Calculated results with some random noise added

According to approximate r²SCAN, diffusion of the Al(Hf)-V(Hf) complex in HfO2 in Pca21 (polar orthorhombic, net charge -5) (remark: The guest and the vacancy have formal charges of one sign, so they may repel, and be kept together only by the definition) has a migration barrier (along [0 0 1]) of 1.72 eV.